Estimated by a model fitted to DFT

{"compound": "Nb₃Si(110) on a TbHg(110) substrate", "method": "estimated r2SCAN+rVV10", "work of separation [J/m2]": 3.05}
{"compound": "Ta₃Al₂C(110) on a SiTe₂(0001) substrate", "method": "estimated r2SCAN+rVV10", "work of separation [J/m2]": 2.42}
{"compound": "TaB(111) on a Ta₂C(0001) substrate", "method": "estimated r2SCAN+rVV10", "work of separation [J/m2]": 5.85}
{"compound": "Pm-3m YZn(110) on I41/amd SrCu2O2(100)", "method": "estimated r2SCAN+rVV10", "remark": "this method failed a lab check: work of separation", "work of separation [J/m2]": 2.04}
{"compound": "Pd₄Se(001) on a Mg₂Ge(111) substrate", "method": "estimated r2SCAN+rVV10", "remark": "this method failed a lab check: work of separation", "work of separation [J/m2]": 3.01}
{"compound": "Ac(111) on a NbP(101) substrate", "method": "estimated r2SCAN+rVV10", "work of separation [J/m2]": 3.02}
{"compound": "Lu₂SiO₅(201̄) on an Y₂GeO₅(201̄) substrate", "method": "estimated r2SCAN+rVV10", "work of separation [J/m2]": 3.02}
{"compound": "LaPb₃(100) on a ScAlO₃(100) substrate", "method": "estimated r2SCAN+rVV10", "remark": "this method failed a lab check: work of separation", "work of separation [J/m2]": 1.42}
{"compound": "AlInN₂(100) [wurtzite (11-20)] on a Li₂S(111) substrate", "method": "estimated r2SCAN+rVV10", "work of separation [J/m2]": 0.94}
{"compound": "P6/mmm YbSi2(11-20) on Pm-3m SrZrO3(100)", "method": "estimated r2SCAN+rVV10", "remark": "this method failed a lab check: work of separation", "work of separation [J/m2]": 1.38}
{"compound": "Li(110) on a MgF₂(100) substrate", "method": "estimated r2SCAN+rVV10", "remark": "this method failed a lab check: work of separation", "work of separation [J/m2]": 0.64}
{"compound": "IrO₂(101) with a Pt₃Sn(111) overlayer", "method": "estimated r2SCAN+rVV10", "remark": "this method has passed no lab check, and failed one on pairs that react", "work of separation [J/m2]": 2.2}
{"compound": "Sb₂Te(0001) on a PbTi₃O₇(001) substrate", "method": "estimated r2SCAN+rVV10", "remark": "this method failed a lab check: work of separation", "work of separation [J/m2]": 0.35}
{"compound": "Im-3m Cr(110) on Im-3m Li(110)", "method": "estimated r2SCAN+rVV10", "work of separation [J/m2]": 2.19}
{"compound": "PtO₂(110) on a MgSe₂(110) substrate", "method": "estimated r2SCAN+rVV10", "work of separation [J/m2]": 2.41}
{"compound": "GaP(111)B on a NaTmS₂(0001) substrate", "method": "estimated r2SCAN+rVV10", "work of separation [J/m2]": 0.9}
{"compound": "TiGa₃(001) on a HfSiO₄(101) substrate", "method": "estimated r2SCAN+rVV10", "remark": "this method failed a lab check: work of separation", "work of separation [J/m2]": 1.55}
{"compound": "TiTe₂(0001) on a Bi(011̄2) substrate", "method": "estimated r2SCAN+rVV10", "work of separation [J/m2]": 0.37}
{"compound": "Nb₃Se₄(101̄0) on a Li(110) substrate", "method": "estimated r2SCAN+rVV10", "work of separation [J/m2]": 1.65}
{"compound": "CoGa(110) on a BaGeF₆(112̄0) substrate", "method": "estimated r2SCAN+rVV10", "remark": "this method failed a lab check: work of separation", "work of separation [J/m2]": 0.4}
{"compound": "Cr₂O₃(011̄2) on a Ca₂Ga₂O₅(010) substrate", "method": "estimated r2SCAN+rVV10", "work of separation [J/m2]": 1.8}
{"compound": "P4/mmm BaNb7O9(001) on Fddd TiSi2(010)", "method": "estimated r2SCAN+rVV10", "work of separation [J/m2]": 0.98}
{"compound": "Cu₂GeTe₃(121) on a Ni₃N(101̄1) substrate", "method": "estimated r2SCAN+rVV10", "work of separation [J/m2]": 2.86}
{"compound": "TbTe(100) on a PdCu₃(110) substrate", "method": "estimated r2SCAN+rVV10", "work of separation [J/m2]": 2}